NpTl2Br6 [P3m1, no. 156] | ML-r2SCAN+rVV10 | estimated minimum vertical band gap in the presence of SOC: 1.4 eV